Predictions of a model fitted to DFT.

* CaSc2GeS6 (I4/m), Sc and Ca on each other's sites, charge: 0: ML-r2SCAN+rVV10 antisite pair formation energy (nearby sites) 0.73 eV
* Ca2Sc2O5 (R-3m), Ca and Sc on each other's sites, charge: 0: ML-r2SCAN antisite pair formation energy (nearby sites) 1.13 eV
* Gd2Mn3Pt7 (R-3), Pt and Mn on each other's sites, charge: 0: ML-r2SCAN antisite pair formation energy (nearby sites) 0.92 eV
* Nb2InC (P63/mmc), In and Nb on each other's sites, charge: 0: ML-r2SCAN antisite pair formation energy (nearby sites) 3.82 eV
* ZnSnSb2 (I-42d), Zn and Sn on each other's sites, charge: 0: ML-r2SCAN antisite pair formation energy (nearby sites) 0.50 eV
* Sc₃ZnC (#107), Sc_Zn–Zn_Sc double antisite, charge: 0: ML-r2SCAN antisite pair formation energy (nearby sites) 2.53 eV
* ScCo₄Ge₆ (#121), Sc_Co–Co_Sc double antisite, charge: 0: ML-r2SCAN antisite pair formation energy (nearby sites) 2.98 eV
* HgZn₃S₄ (#31), Hg_Zn–Zn_Hg double antisite, charge: 0: ML-r2SCAN+rVV10 antisite pair formation energy (nearby sites) 0.07 eV
* Ga₂HfN₂ (#71), Ga_Hf–Hf_Ga double antisite, charge: 0: ML-r2SCAN antisite pair formation energy (nearby sites) 2.30 eV
* Ca₂Ir (#160), Ca_Ir–Ir_Ca double antisite, charge: 0: ML-r2SCAN antisite pair formation energy (nearby sites) 2.71 eV
* YFeSn3 (Cmmm), Y and Sn on each other's sites, charge: 0: ML-r2SCAN antisite pair formation energy (nearby sites) 1.68 eV
* Ba2BiZn4Cu3 (P-4m2), Cu and Zn on each other's sites, charge: 0: ML-r2SCAN antisite pair formation energy (nearby sites) -0.14 eV
* manganese gallate (MnGa₂O₄) (#227), Ga_Mn–Mn_Ga double antisite, charge: 0: ML-r2SCAN antisite pair formation energy (nearby sites) 0.78 eV
* La₄Y₆Tl₂Ge₃C₅ (#44), Ge_Y–Y_Ge double antisite, charge: 0: ML-r2SCAN antisite pair formation energy (nearby sites) 4.30 eV
* TiZrO4 (P21), Ti and Zr on each other's sites, charge: 0: ML-r2SCAN antisite pair formation energy (nearby sites) 0.10 eV
* Zr2TaC3 (Immm), Zr and C on each other's sites, charge: 0: ML-r2SCAN antisite pair formation energy (nearby sites) 11.45 eV
* CaHgGe (#186), Hg_Ge–Ge_Hg double antisite, charge: 0: ML-r2SCAN antisite pair formation energy (nearby sites) 0.53 eV
* Mg₁₅CuAl₄ (#123), Cu_Mg–Mg_Cu double antisite, charge: 0: ML-r2SCAN antisite pair formation energy (nearby sites) 0.06 eV
* CaNi₂N₂ (#139), N_Ni–Ni_N double antisite, charge: 0: ML-r2SCAN antisite pair formation energy (nearby sites) 3.89 eV
* MoNiP₂ (#164), Mo_Ni–Ni_Mo double antisite, charge: 0: ML-r2SCAN+rVV10 antisite pair formation energy (nearby sites) 3.13 eV
* ThTe₄BiP₂ (#129), Te_Bi–Bi_Te double antisite, charge: 0: ML-r2SCAN antisite pair formation energy (nearby sites) 0.72 eV
* YGa₃N₄ (#8), Ga_Y–Y_Ga double antisite, charge: 0: ML-r2SCAN antisite pair formation energy (nearby sites) -1.02 eV
* CIrO₄ (#65), Ir_C–C_Ir double antisite, charge: 0: ML-r2SCAN antisite pair formation energy (nearby sites) 2.52 eV
* AlSn3Ru2 (P63/mmc), Al and Sn on each other's sites, charge: 0: ML-r2SCAN antisite pair formation energy (nearby sites) 0.29 eV